# Output of a DFT surrogate for possibly hypothetical materials

Calculations on tetragonal Ba2 La1 Ni1 Si1 (space group I4mm, #107) with ML-r²SCAN yield an elastic constant C44 of 11 GPa.
Calculations on La3Cu4Bi2 (space group P-3m1) with ML-r²SCAN yield an elastic constant C44 of 29 GPa.
Calculations on TiCuNiMoW2 (space group C2/m) with ML-r²SCAN yield an elastic constant C44 of 100 GPa.
With ML-r²SCAN, we obtain for LaRh2Sr2 (space group I4/mmm) an elastic constant C44 of 12 GPa.
With ML-r2SCAN+rVV10, we obtain for monoclinic S3 Sb1 Si2 U6 (space group C2/m, #12) an elastic constant C44 of 65 GPa.
Calculations on Cd2HfF8 (space group I222) with ML-r²SCAN yield an elastic constant C44 of 25 GPa.
Calculations on monoclinic Bi6 Ca3 Ir1 Mg27 (space group C2/m, #12) with ML-r²SCAN yield an elastic constant C44 of 23 GPa.
Calculations on monoclinic Br1 H16 Lu1 O8 P7 (space group C2, #5) with ML-r2SCAN+rVV10 yield an elastic constant C44 of 6 GPa.
Calculations on cubic Ge1 La2 Se4 (space group Fd-3m, #227) with ML-r2SCAN+rVV10 yield an elastic constant C44 of 6 GPa.
With ML-r²SCAN, we obtain for orthorhombic Ag1 Ga4 Os3 (space group Pmmm, #47) an elastic constant C44 of 78 GPa.
Calculations on MgScPd2Ga2 (space group P-3m1) with ML-r²SCAN yield an elastic constant C44 of 32 GPa.
With ML-r²SCAN, we obtain for tetragonal Pd1 Pt2 Zr1 (space group P4/mmm, #123) an elastic constant C44 of 119 GPa.
With ML-r²SCAN, we obtain for orthorhombic Au1 Mg1 N2 Sc4 (space group Amm2, #38) an elastic constant C44 of 43 GPa.
With ML-r²SCAN, we obtain for rhombohedral La1 Mg4 Ni2 Ru1 (space group R-3m, #166) an elastic constant C44 of 27 GPa.
With ML-r²SCAN, we obtain for cubic C6 Cr1 Nb8 Ni1 Si3 (space group F-43m, #216) an elastic constant C44 of 130 GPa.
Calculations on trigonal Mn3 Ta1 Zr2 (space group P-3m1, #164) with ML-r²SCAN yield an elastic constant C44 of 57 GPa.
With ML-r²SCAN, we obtain for MgRhPdZn (space group F-43m) an elastic constant C44 of 90 GPa.
Calculations on triclinic O6 Sb1 Sr1 V1 (space group P1, #1) with ML-r2SCAN+U yield an elastic constant C44 of 37 GPa.
With ML-r2SCAN+rVV10, we obtain for triclinic C16H14CoCl4Br2S2 (space group P-1, #2) an elastic constant C44 of 7 GPa.
Calculations on tetragonal Al4 Cs3 Fe1 (space group P4/mmm, #123) with ML-r²SCAN yield an elastic constant C44 of 6 GPa.
Calculations on Ba3Cl2O5Te (space group P4/mmm) with ML-r²SCAN yield an elastic constant C44 of 16 GPa.
Calculations on tetragonal Co4 Ir5 Ti1 (space group P4/mmm, #123) with ML-r²SCAN yield an elastic constant C44 of 170 GPa.
With ML-r2SCAN+rVV10, we obtain for tetragonal Ag1 Se3 Te2 (space group I4/mmm, #139) an elastic constant C44 of 7 GPa.
With ML-r²SCAN, we obtain for orthorhombic B8 Mo3 V1 W4 (space group Amm2, #38) an elastic constant C44 of 226 GPa.